Estimates, from a fitted model

# ML-estimated highest zone-center phonon frequency [cm⁻¹]; ML-estimated formation enthalpy [eV/atom]; ML-estimated Debye temperature [K]; ML-estimated atomic volume Ω [Å³]; ML-estimated shear modulus [GPa]
YbV6S8 is 389, -1.28, 382, 16.37, 52
Cs2Co2S3O12 is 1230, -1.76, 307, 15.31, 20.6
RbAgN2 is 1530, 0.16, 186, 21.9, 11.8
ZnH2WO5 is 2466, -1.72, 321, 11.00, 28.6
Sr2Fe0.9Ni0.1TeO6 is 760, -2.33, 439, 12.46, 64
cubic TiSbRu (F-43m) is 244, -0.54, 296, 18.94, 48.6
MgN6O14 is 1808, -0.50, 286, 12.88, 10.9
Sb9Sn12O20F29 is 785, -2.16, 258, 15.36, 22.4
Ba2Cu(IO)2 is 488, -2.09, 173, 26.2, 17.4
RbLiN2O6 is 1450, -1.02, 271, 13.81, 10.5
Ni2CaOsO6 is 721, -1.69, 427, 10.61, 64
Hf(NiO2)2 is 724, -2.32, 488, 10.65, 82
CaIr0.61Pt0.39O3 is 681, -1.91, 384, 11.40, 64
NaRhF4 is 574, -2.23, 341, 12.63, 25.5
CaAl2Te4 is 354, -0.95, 196, 31.2, 16.5
monoclinic AgTe2Br (P21/c) is 169, -0.23, 134, 30.2, 9.2